Estimated by a model fitted to DFT

Q: What does surrogate r2SCAN+rVV10 give for fcc Pb(100) on a cubic SrTiO₃(100) substrate (remark: this method failed a lab check: work of separation)?
A: The work of separation is 0.6 J/m2.

Q: What does surrogate r2SCAN+rVV10 give for 413 MAX phase AlTi₄N₃(0001) on a cubic ScPdSb(100) substrate (remark: this method failed a lab check: work of separation)?
A: The work of separation is 2.8 J/m2.

Q: What does surrogate r2SCAN+rVV10 give for cubic V₃Ge(111) on a hexagonal K₃As(10-10) substrate (remark: this method failed a lab check: work of separation)?
A: The work of separation is 1 J/m2.

Q: What does surrogate r2SCAN+rVV10 give for tetragonal CoPt(101) on a triclinic Ca₂V₂O₇(100) substrate (remark: this method failed a lab check: work of separation)?
A: The work of separation is 1.1 J/m2.

Task: estimate the surrogate r2SCAN+rVV10 result for cubic ScPt₃(100) on a monoclinic TaAs₂(20-1) substrate.
Answer: work of separation 3 J/m2

Q: What does surrogate r2SCAN+rVV10 give for cubic NaCl(100) on a tetragonal RbN₃(001) substrate?
A: The work of separation is 0.3 J/m2.

Task: estimate the surrogate r2SCAN+rVV10 result for P21/m V2O5(001) on P-3m1 ZrS2(0001).
Answer: work of separation 0.2 J/m2

Q: What does surrogate r2SCAN+rVV10 give for R-3m Ba3Nb2O8(0001) on P42/mnm SnO2(100)?
A: The work of separation is 0.5 J/m2.